Predictions of a model fitted to DFT for materials that may not exist

formula, symmetry, functional, result
SiOTe, Ima2, ML-r²SCAN+rVV10 and r²SCAN, αe 0.76
Co3Cu5Ge3B6O22, C222, ML-r²SCAN+U, maximum phonon frequency 1196 cm-1
monoclinic ZnTeO4, "P2/c, no. 13", ML-r²SCAN, F_vib including zero-point energy at 298 K 46 meV atom⁻¹
orthorhombic Eu2PtSn3, "Pmm2, no. 25", ML-r²SCAN, visible light transmittance of a 10 nm film 25.9 %